{"formula": "Sc2AlFe3", "sg": "Pm", "xc": "ML-r2SCAN meta-GGA", "resistivity times mean free path [×10⁻¹⁶ Ω m²]": 26}